Surrogate-model predictions

1. film of Al₃Sc(111) on InTaO₄(010): ML-predicted r2SCAN+rVV10 (remark: this method failed a lab check: a work of adhesion's change between two substrates) work of separation 2.02 J/m²
2. Ba₃P₄(110) on Cu₂ZnSiTe₄(001): ML-predicted r2SCAN+rVV10 work of separation 0.71 J/m²
3. WC(101̄0) on NiB(111): ML-predicted r2SCAN+rVV10 work of separation 3.42 J/m²
4. LaAsTe(001) on rhombohedral CuAlO₂(011̄2): ML-predicted r2SCAN+rVV10 work of separation 0.69 J/m²
5. C2/m CoGe(100) on Cmcm HfSi2(010): ML-predicted r2SCAN+rVV10 work of separation 3.81 J/m²
6. V(100) on NiSb(101̄1): ML-predicted r2SCAN+rVV10 work of separation 3.87 J/m²
7. HfH₂(101) on TaP(101): ML-predicted r2SCAN+rVV10 work of separation 2.98 J/m²
8. FePt(101) on YMg(100): ML-predicted r2SCAN+rVV10 work of separation 3.39 J/m²
9. P63/mmc PtSn(10-10) on Pnma ZrGe(010): ML-predicted r2SCAN+rVV10 work of separation 1.78 J/m²
10. P42/mnm TiO2(100) on Fm-3m BaS(100): ML-predicted r2SCAN+rVV10 work of separation 0.64 J/m²
11. NdTe(100) on BaS(100): ML-predicted r2SCAN+rVV10 (remark: this method failed a lab check: work of separation) work of separation 0.89 J/m²
12. film of CuPd(110) on Sr-terminated SrHfO₃(101): ML-predicted r2SCAN+rVV10 (remark: this method failed a lab check: a work of adhesion's change between two substrates) work of separation 1.43 J/m²